GeTe3Y in P-31m, tellurium vacancy (Va(Te)) diffusion, ion charge: -2, path: the easiest
functional: ML-HSE06 on a learned potential's paths
migration barrier: 1.37 eV

GeSi2Sn in I-42d
functional: ML-DFT (r2SCAN)
hole mass: 0.251 m_e

β-Al0.25Ga1.75O3/β-Al0.25In0.5Ga1.25O3 on β-AlGaO3(−201)
functional: an ML model of a dielectric-dependent hybrid+SOC
remark: this method failed a lab check
electron barrier from the first layer into the second: -0.34 eV

amorphous Ta76Si20La4 oxide
functional: ML-hybrid DFT (HSE06)
remark: a learned potential made the glass
predicted gap with tail states: 4.76 eV

CuPd(110) on MgWO4(010) (wolframite structure)
functional: ML-r²SCAN+rVV10
remark: this method failed a lab check
work of separation: 0.79 J/m²

SrSeS4 in Pnma
functional: ML-DFT (r2SCAN)
remark: without LO-TO splitting
top optical phonon: 475 cm⁻¹

In0.5625Ga0.4375As/Zn0.375Mg0.625Se heterojunction grown on CdSe0.5Te0.5(110)
functional: ML-HSE06+SOC
remark: this method failed a lab check
hole barrier from the first layer into the second: 1.29 eV

Ta in Im-3m, single antimony impurity atom
functional: ML-DFT (r2SCAN)
heat of solution from its element: -0.46 eV

AgCr2S4(10-1) surface in P2
functional: an ML model of the study of adsorption in HSE06 (starting from r²SCAN's structures)
adsorption energy of N by HSE06: 1.09 eV

Ga4Sb2O9 in Pbam, (010) surface
functional: ML-DFT (r2SCAN)
surface energy: 0.65 J/m²

Ag6KLi2O12V3 in P-1, manganese-for-vanadium substitution (Mn(V)), under the most favorable growth conditions for the defect
functional: ML-r²SCAN with HSE06 band edges
remark: further charges may be stable
formation energy with Fermi level in mid gap: 1.35 eV

YIr2 on SiGe(110)
functional: ML-DFT (r2SCAN)
interface energy: 0.09 J/m²

Co3GeN2Ta3Ti in I4_1/amd
functional: ML-r²SCAN, quasi-harmonic to first order
mean linear thermal expansion at 300 K by r2SCAN: 6.9 10⁻⁶/K

BaGeS4Sr in P2_1/m
functional: ML-hybrid DFT (HSE06)
electronic permittivity: 4.52

ReTa2 in I4/mmm
functional: ML-DFT (r2SCAN)
predicted band gap: 0.00 eV

AlCa3N3 in Pnma, antisite calcium on the aluminum sublattice (Ca(Al))
functional: ML-hybrid DFT (HSE06)
remark: further charges may be stable
transition level above valence band (+1/0): 0.24 eV

Cu2HgIn2S5(011) surface in C222_1, from the bulk band edges
functional: ML-r²SCAN+rVV10
ionization potential: 5.31 eV

F7FrLu2 in Cmmm
functional: ML-hybrid DFT (HSE06)
predicted band gap: 8.29 eV

Hf4N in P-3m1
functional: ML-DFT (r2SCAN)
predicted band gap: 0.00 eV

SrNbO3 in Pm-3m
functional: ML-DFT-PBEsol
resistivity at 300 K: 10.2 μΩ cm

Ga11Mg3(013) surface in Immm
functional: ML-RPBE
adsorption energy of O by RPBE: -0.66 eV

K3Bi in Fm-3m, (110) surface
functional: ML-DFT (r2SCAN)
ionization potential: 2.51 eV

HNa4O5V in Pnma, terbium-for-hydrogen substitution (Tb(H))
functional: ML-r²SCAN with HSE06 band edges
remark: further charges may be stable; 4f levels left out
transition level above valence band (+1/0): 3.87 eV

Ba5O15V4 in P-3m1, barium vacancy (Va(Ba)) diffusion, ion charge: 2, path: the easiest
functional: ML-HSE06 on a learned potential's paths
migration barrier: 0.95 eV